At the ML-DFT-r2SCAN level, MgHf2Zr3 (P6_3cm, no. 185) shows a bulk modulus K of 87 GPa.
According to ML-DFT-r2SCAN, LaSbGa5 (P4/mmm, no. 123) has a bulk modulus K of 57 GPa.